Every entry in this file is a machine-learned estimate of what the listed functional would return, not a calculated or measured result. Some random noise has been added.

The work of separation (relaxed separated slabs minus the joined interface, per unit area, with the impurity on its preferred side) obtained with ML-estimated r2SCAN+rVV10 for the Pt(111)-on-YOF(0001) (rhombohedral oxyfluoride structure) interface carrying H at 8.1 atoms per nm² (remark: this method failed a lab check: a work of adhesion's change between two substrates) is about 0.27 J/m².
System: Tl(0001) on MnP-type PtSi(011) with 2.6e14 atoms/cm² of Cl between them (remark: this method has passed no lab check, and failed one on pairs that react); functional: ML-estimated r2SCAN+rVV10; relaxed work of separation (cost per unit area of detaching the film, with the impurity on the more favourable face): 1.14 J/m2.
The separation energy per unit area (after relaxation, impurity kept on the side that minimizes the energy) for the RuAl(110)/orthorhombic perovskite-type LaScO3(001) boundary decorated with Si at a dose of 1.4e15 cm^-2 (remark: not checked against measurements), according to ML-estimated r2SCAN, is 1.7 J/m².
The work of separation (relaxed, with the impurity staying on whichever surface gives the lower energy) that ML-estimated r2SCAN+rVV10 assigns to Nb(110) in contact with B-type pentoxide-type Nb2O5(111) across an interface containing 7.9e14 C atoms per square centimetre (remark: this method failed a lab check: a work of adhesion's change between two substrates) is 2.18 J/m2.
The ML-estimated r2SCAN value of the relaxed separation work for Cu(111) in contact with Ta-ended TaN(0001) (tungsten carbide structure) across an interface containing B at an areal density of 5.8 nm^-2 (remark: not checked against measurements) is about 3.9 J/m².
The value we adopt for the ML-estimated r2SCAN+rVV10 interfacial work of separation of TaB(111) (CrB structure) coated with Na(110), with an amount of F equivalent to 1.60 ML at the boundary (remark: this method has passed no lab check, and failed one on pairs that react) is 0.5 J/m².
Applied to Ru(0001) on GeO2(0001) (quartz structure) with 10.7 C atoms per square nanometre between them (remark: not checked against measurements), ML-estimated r2SCAN gives the film-substrate work of separation (including relaxation, with the impurity remaining on the surface where it is more stable) as 0.1 J/m2.
For Ir(111) deposited over C at a coverage of 0.15 ML on rock salt-type TiN(110) (remark: not checked against measurements), we find the ML-estimated r2SCAN work of separation to be 3.1 J/m².
For Ag(001) on ZrN(001) (rock salt structure) with 1.2e15 S atoms per square centimetre between them (remark: this method has passed no lab check, and failed one on pairs that react), the relaxed work of separation at the ML-estimated r2SCAN+rVV10 level of theory is 1.0 J/m².
In ML-estimated r2SCAN, the work of adhesion (energy per area to part the interface into relaxed surfaces, leaving the impurity where the energy is lower) associated with an interface holding 9.2 atoms/nm² of P between Li(110) and Ta2C(0001) (anti-CdI2 structure) (remark: not checked against measurements) is about 2.2 J/m2.
